compound & symmetry & case & functional & remark & result \\
\hline
single-layer GaTe/Tl(10-10) & - & - & ML-r2SCAN+rVV10 & - & rigid work of separation 0.3 J m⁻² \\
Zn₂CdSn₃Se₃ & I4, No. 79 & - & ML-r2SCAN+rVV10 & - & compression modulus 48 GPa \\
Au(100) [Fm-3m]/BaCeO₃(010) [Pnma] & - & - & ML-r2SCAN+rVV10 & this method failed a lab check & ideal work of separation (W_sep) 0.9 J m⁻² \\
La₂YAcN & P4/mmm, No. 123 & - & ML-r2SCAN+rVV10 & - & enthalpy of formation -0.6 eV/atom \\
Zr₂Pd/ZnTe(110) Schottky junction & - & - & ML-DFT (r2SCAN) & - & interface energy per unit area 0.2 J m⁻² \\
Na₄Li₂Ga₂PtI₉Br₃ (001) surface & P2/m, No. 10 & from the bulk band edges & ML-hybrid DFT (HSE06) & - & ionization potential 6.5 eV \\
Co₃Rh₂ (103) surface & I4/mmm, No. 139 & - & ML-DFT (r2SCAN) & - & work function 4.6 eV \\
RbBaTa2Nb3O9 & P-421m & - & ML-DFT (r2SCAN) & - & enthalpy of formation -2.7 eV/atom \\
OsB2 on Si(111) & - & - & ML-DFT (r2SCAN) & - & interface energy per unit area 1.2 J m⁻² \\
a-ZrO₂ with a crystalline Hf₃AlN₄ metal gate, with 4.5 interfacial O atoms per nm² & - & - & ML-DFT (r2SCAN) & a learned potential made the glass; this method failed a lab check & EWF 3.7 eV \\
amorphous Cu₀.₅₇Y₀.₂₄B₀.₁₉ alloy & - & - & ML-DFT (r2SCAN) & a learned potential made the glass & ρ 6.6 g/cm³ \\
Si₀.₆₂₅Ge₀.₃₁₂₅Sn₀.₀₆₂₅/SiGe (62.5% Ge) heterojunction grown on Si₀.₅Ge₀.₅(001) & - & - & ML-HSE06+SOC & this method failed a lab check & VBO (Si₀.₆₂₅Ge₀.₃₁₂₅Sn₀.₀₆₂₅ relative to Si₀.₃₇₅Ge₀.₆₂₅) -0.1 eV \\